Estimates from a network trained on simulations for known or invented materials:

We ran ML-r²SCAN on Fe3AuAs [P-6m2] and found that its reflectivity for light of wavelength 550 nm is 55 %.

We ran ML-r2SCAN + spin-orbit coupling on TeC10SO4F6 [P21/c] and found that its magnitude of the conduction-band spin splitting is 0 meV.

We ran ML-r2SCAN+rVV10 with HSE06 band edges on Pm-3m Na3OCl(100) on Fd-3m Si(100), fit 2 and found that its CBO (Na3OCl relative to Si) is 0.2 eV.

We ran ML-r²SCAN on LaBi3O6 [C2] and found that its maximum longitudinal phonon frequency at the Gamma point is 616 cm-1.

When CaLa2Bi2Au [R-3m] is calculated with ML-r2SCAN+rVV10, the ε1 at 633 nm is 12.

When SrBaTi2N4 [P4mm] is calculated with ML-r²SCAN, the largest longitudinal open-circuit electric field per unit uniaxial stress is 54 mV m/N.

We ran ML-r2SCAN shifted to the HSE06 gap on AgCrZrS4 [P2] and found that its threshold energy for direct absorption of 1 per micrometer is 1.9 eV.

We ran ML-r2SCAN shifted to the HSE06 gap on LiFe2NpO6 [C2/m] and found that its theoretical maximum power conversion efficiency of a 0.5 μm thick solar cell from direct absorption is 11 %.